# Learned estimates of DFT results (not first-principles results)

ML-r2SCAN+U run on Na₅MnOF₅ (#160) finished: predicted E_gap = 2.1 eV
ML-r2SCAN+rVV10 run on ThGeO₄ (#141) finished: predicted E_gap = 4.8 eV